OK so Ba2DyAl3O8 has an ML-estimated volume per atom of 15.48 Å³.
Na9Mo2P7 exhibits an ML-estimated volume per atom V₀ of 25.2 Å³ per atom.
rhombohedral CeGa4Ge2Au (space group R-3m) -> ML-estimated specific resistance: 41.0 microhm-centimetres
K2.4DySi2Ag0.6O7 [P63/mcm] sample notes — ML-estimated c-axis lattice constant should be 6.4 Å.
The room-temperature ML-estimated melting temperature for YbTi2Ge2 is approximately 2150 K.
Here, monoclinic Ba2GaH7 [C2/c] has an ML-estimated bulk modulus K of 30.2 GPa.
Quick answer: Ca3.1Pd10.9As7 has a room-temperature ML-estimated Debye temperature of 203 K.
By comparison, the ML-estimated band gap energy of CaMg0.77Ni0.23C2O6 is 5.78 electron volts.